Estimates, from a fitted model

For each compound: ML-estimated hardness [HV]; ML-estimated enthalpy of formation from the elements [eV/atom]; ML-estimated Debye temperature [K]
ScCdCuS₃ | 264, -1.22, 285
CuCo₂S₃ | 312, -0.48, 350
Tl3AsO3 | 107, -1.00, 139
Sn₀.₃₆Ge₀.₆₄ | 468, 0.01, 286
AgAsSe | 126, -0.09, 168
In₃Se | 66, -0.29, 162
CrFeRh | 332, -0.11, 411
MnSiCu₂ | 437, -0.13, 339
HfAlOsIr | 1121, -0.89, 371
TmCo₂Si₂ | 875, -0.76, 441
NiAsPt | 302, -0.34, 230
Lu₃CuSiS₇ | 576, -1.67, 289
Tb2Pd2O7 | 1313, -2.14, 456
Ca₀.₇₅Sr₀.₂₅CO₃ | 324, -2.51, 454
Mn₄PPd₆O₇ | 541, -1.40, 292
Bi₂.₇₄₄₈Sb₀.₁₇₅₂Pb₀.₀₂Te₁.₀₁Se₁.₇₃S₀.₃₂ | 94, -0.27, 155
Cd₃As₁.₅₁P₀.₄₉ | 181, -0.16, 193
GaCo₂B₂ | 939, -0.29, 575
HfTaVZrPC₅ | 2321, -0.77, 581
AsCr₃ | 865, -0.25, 430
HoAlGe2 | 313, -0.59, 291
Co₇Ir | 195, 0.00, 413
BaZn2 | 180, -0.21, 158
TbHfTaNbC₄ | 2139, -0.81, 534
NbSn | 541, -0.25, 304
YbBe₃.₄₃B₈Si₁.₅₇ | 2208, -0.32, 788
MnZn2 | 267, -0.09, 344
Ge₂As₂O | 480, -0.52, 247
Zr₃B₄ | 2202, -0.95, 711
SmNi₂B₁.₉₆Cd₀.₀₄ | 1079, -0.54, 418
Cu₀.₂Ti₁.₈SnC | 425, -0.70, 432
Ce21Bi7Ir8O12 | 534, -2.00, 208